Learned estimates of DFT results for known or invented materials (not calculations).

When amorphous In35Se43S22 is calculated with ML-r2SCAN with HSE06's shift (remark: a learned potential made the glass; this method failed a lab check), the estimated optical band gap (Tauc) is 1.47 eV.
We ran ML-r2SCAN with HSE06's shift on amorphous Ge52Hf48 oxynitride with 62% N (remark: a learned potential made the glass; this method failed a lab check) and found that its estimated optical band gap (Tauc) is 3.22 eV.
We ran ML-r2SCAN with HSE06's shift on amorphous Ga45Y29Si26 oxide (remark: a learned potential made the glass; this method failed a lab check) and found that its estimated optical band gap (Tauc) is 4.79 eV.
When a-Al$_{0.78}$La$_{0.14}$Si$_{0.08}$O$_{x}$N$_{y}$ (N/(N+O) = 0.26) is calculated with ML-r2SCAN with HSE06's shift (remark: a learned potential made the glass; this method failed a lab check), the estimated optical band gap (Tauc) is 4.96 eV.
We ran ML-r2SCAN with HSE06's shift on a-As$_{35}$Ge$_{33}$Se$_{32}$ (remark: a learned potential made the glass; this method failed a lab check) and found that its estimated optical band gap (Tauc) is 0.86 eV.
We ran ML-r2SCAN with HSE06's shift on a-Ge$_{11}$Se$_{82}$Si$_{7}$ (remark: a learned potential made the glass; this method failed a lab check) and found that its estimated optical band gap (Tauc) is 1.66 eV.
We ran ML-r2SCAN with HSE06's shift on amorphous Se87Y13 oxide (remark: a learned potential made the glass; this method failed a lab check) and found that its estimated optical band gap (Tauc) is 4.48 eV.
When a-Al$_{0.75}$Ti$_{0.18}$Ta$_{0.07}$O$_{1.66}$ is calculated with ML-r2SCAN with HSE06's shift (remark: a learned potential made the glass; this method failed a lab check), the estimated optical band gap (Tauc) is 4.38 eV.
We ran ML-r2SCAN with HSE06's shift on a-Hf$_{0.38}$Ti$_{0.28}$Si$_{0.21}$W$_{0.13}$O$_{2.13}$ (remark: a learned potential made the glass; this method failed a lab check) and found that its estimated optical band gap (Tauc) is 4.23 eV.
When a-Bi$_{0.67}$Ga$_{0.23}$Pb$_{0.1}$O$_{1.45}$ is calculated with ML-r2SCAN with HSE06's shift (remark: a learned potential made the glass; this method failed a lab check), the estimated optical band gap (Tauc) is 3.10 eV.
When amorphous Si73Co27 oxynitride with 63% N is calculated with ML-r2SCAN with HSE06's shift (remark: a learned potential made the glass; this method failed a lab check), the estimated optical band gap (Tauc) is 3.74 eV.
When a-Se$_{54}$Te$_{41}$Y$_{5}$ is calculated with ML-r2SCAN with HSE06's shift (remark: a learned potential made the glass; this method failed a lab check), the estimated optical band gap (Tauc) is 0.83 eV.
When a-Sb$_{12}$Si$_{20}$Te$_{68}$ is calculated with ML-r2SCAN with HSE06's shift (remark: a learned potential made the glass; this method failed a lab check), the estimated optical band gap (Tauc) is 0.97 eV.
When amorphous Ge16Sc7Te65Se12 is calculated with ML-r2SCAN with HSE06's shift (remark: a learned potential made the glass; this method failed a lab check), the estimated optical band gap (Tauc) is 0.72 eV.
We ran ML-r2SCAN with HSE06's shift on amorphous Sb4S65Se31 (remark: a learned potential made the glass; this method failed a lab check) and found that its estimated optical band gap (Tauc) is 1.92 eV.
When a-Hf$_{0.54}$Nb$_{0.4}$Bi$_{0.06}$O$_{2.17}$ is calculated with ML-r2SCAN with HSE06's shift (remark: a learned potential made the glass; this method failed a lab check), the estimated optical band gap (Tauc) is 4.24 eV.
When a-Zr$_{0.81}$Al$_{0.13}$Sc$_{0.06}$O$_{x}$N$_{y}$ (N/(N+O) = 0.58) is calculated with ML-r2SCAN with HSE06's shift (remark: a learned potential made the glass; this method failed a lab check), the estimated optical band gap (Tauc) is 2.96 eV.
We ran ML-r2SCAN with HSE06's shift on a-Ta$_{0.52}$Hf$_{0.32}$Al$_{0.16}$O$_{2.18}$ (remark: a learned potential made the glass; this method failed a lab check) and found that its estimated optical band gap (Tauc) is 4.85 eV.
When a-Al$_{0.51}$Si$_{0.4}$B$_{0.09}$O$_{x}$N$_{y}$ (N/(N+O) = 0.82) is calculated with ML-r2SCAN with HSE06's shift (remark: a learned potential made the glass; this method failed a lab check), the estimated optical band gap (Tauc) is 4.47 eV.
We ran ML-r2SCAN with HSE06's shift on a-Ge$_{22}$Sb$_{11}$Se$_{67}$ (remark: a learned potential made the glass; this method failed a lab check) and found that its estimated optical band gap (Tauc) is 1.69 eV.
When a-Al$_{0.36}$Sc$_{0.35}$Ti$_{0.29}$O$_{1.645}$ is calculated with ML-r2SCAN with HSE06's shift (remark: a learned potential made the glass; this method failed a lab check), the estimated optical band gap (Tauc) is 4.43 eV.
We ran ML-r2SCAN with HSE06's shift on a-Pb$_{0.53}$Ta$_{0.47}$O$_{1.705}$ (remark: a learned potential made the glass; this method failed a lab check) and found that its estimated optical band gap (Tauc) is 3.81 eV.
When amorphous Sb15B9Te76 is calculated with ML-r2SCAN with HSE06's shift (remark: a learned potential made the glass; this method failed a lab check), the estimated optical band gap (Tauc) is 0.65 eV.
When a-Hf$_{0.58}$Al$_{0.32}$Si$_{0.1}$O$_{x}$N$_{y}$ (N/(N+O) = 0.3) is calculated with ML-r2SCAN with HSE06's shift (remark: a learned potential made the glass; this method failed a lab check), the estimated optical band gap (Tauc) is 4.01 eV.